Estimates for ideal, clean interfaces

fcc Al(100)/cubic BAs(110) / estimated r2SCAN+rVV10 (remark: this method failed a lab check: work of separation) / separation work 1.74 J/m^2
orthorhombic Ti6Ge5(010)/β-W(100) / estimated r2SCAN+rVV10 / separation work 4.37 J/m^2
Y(0001) on a ZrC(110) substrate / estimated r2SCAN+rVV10 (remark: this method has passed no lab check, and failed one on pairs that react) / ideal work of separation (W_sep) 3.88 J/m^2
monoclinic Ni3Sn4(100)/orthorhombic TiSi(110) / estimated r2SCAN+rVV10 / separation work 2.8 J/m^2
rhombohedral Bi2Se3(0001)/α-SrBr2(110) / estimated r2SCAN+rVV10 / separation work 0.2 J/m^2
Fddd TiSi2(010) on R3m NiS(10-11) / estimated r2SCAN+rVV10 / separation work 2.49 J/m^2
P63/mmc Cd(0001) on 6H SiC(0001)B / estimated r2SCAN+rVV10 (remark: this method failed a lab check: work of separation) / separation work 2.15 J/m^2
orthorhombic NiSi(011)/tetragonal HfH2(112) / estimated r2SCAN+rVV10 / separation work 3.41 J/m^2
Ta(110) on a Hf-terminated HfB2(0001) substrate / estimated r2SCAN+rVV10 (remark: this method has passed no lab check, and failed one on pairs that react) / ideal work of separation (W_sep) 4.96 J/m^2
cubic LaPb3(100)/hexagonal Mg(10-11) / estimated r2SCAN+rVV10 / separation work 1.24 J/m^2
hexagonal Ru(0001)/rhombohedral PrAlO3(0001) / estimated r2SCAN+rVV10 (remark: this method failed a lab check: work of separation) / separation work 1.36 J/m^2
Pb(111) on a PdSi(011) substrate / estimated r2SCAN+rVV10 (remark: this method has passed no lab check, and failed one on pairs that react) / ideal work of separation (W_sep) 1.39 J/m^2
tetragonal Ti5Si4(001)/cubic Mo3Si(110) / estimated r2SCAN+rVV10 / separation work 4.76 J/m^2
rhombohedral Bi(0001)/hexagonal BN(0001) / estimated r2SCAN+rVV10 (remark: this method failed a lab check: work of separation) / separation work 0.32 J/m^2
Ir(001) on VB(101) (CrB structure) / estimated r2SCAN+rVV10 (remark: this method has passed no lab check, and failed one on pairs that react) / ideal work of separation (W_sep) 5.41 J/m^2
rhombohedral Ca2PI(10-14)/rhombohedral B6P(10-11) / estimated r2SCAN+rVV10 / separation work 1.37 J/m^2
tetragonal Sn(100)/tetragonal NiF2(100) / estimated r2SCAN+rVV10 (remark: this method failed a lab check: work of separation) / separation work 0.46 J/m^2
cubic Mo3Si(100)/fcc Rh(111) / estimated r2SCAN+rVV10 / separation work 4.88 J/m^2
L12 VIr3(110)/antifluorite Rh2P(100) / estimated r2SCAN+rVV10 / separation work 5.22 J/m^2
hexagonal PbI2(0001)/cubic ScF3(110) / estimated r2SCAN+rVV10 / separation work 0.17 J/m^2
cubic YbHg(110)/tetragonal La2O2Te(101) / estimated r2SCAN+rVV10 (remark: this method failed a lab check: work of separation) / separation work 1.06 J/m^2
Pm-3m ZrRh3(100) on Fddd RuGa2(001) / estimated r2SCAN+rVV10 (remark: this method failed a lab check: work of separation) / separation work 4.1 J/m^2
monoclinic ZnWO4(111)/monoclinic ZrO2(11-1) / estimated r2SCAN+rVV10 / separation work 1.73 J/m^2
tetragonal Nb4N5(100)/trigonal CaMg2N2(0001) / estimated r2SCAN+rVV10 (remark: this method failed a lab check: work of separation) / separation work 1.39 J/m^2
Sb(0001) on a ScN(001) substrate / estimated r2SCAN+rVV10 (remark: this method failed its lab check) / ideal work of separation (W_sep) 0.53 J/m^2
hexagonal Mo2GaC(0001)/cubic LuPd(110) / estimated r2SCAN+rVV10 / separation work 3.59 J/m^2
I4/mmm Ba2ZrO4(001) on Fddd Ag2SO4(001) / estimated r2SCAN+rVV10 / separation work 0.88 J/m^2
rhombohedral RbHoS2(0001)/tetragonal LaOCl(001) / estimated r2SCAN+rVV10 / separation work 0.19 J/m^2
rutile RuO2(101)/tetragonal V5Si3(110) / estimated r2SCAN+rVV10 / separation work 4.75 J/m^2
hexagonal WC(10-10)/hexagonal NbB2(10-11) / estimated r2SCAN+rVV10 / separation work 3.66 J/m^2
tetragonal Sr2Nb5O9(001)/orthorhombic Ru5Si3(010) / estimated r2SCAN+rVV10 / separation work 1.98 J/m^2
rhombohedral Pt2Te3(0001)/C40 NbGe2(10-11) / estimated r2SCAN+rVV10 / separation work 1 J/m^2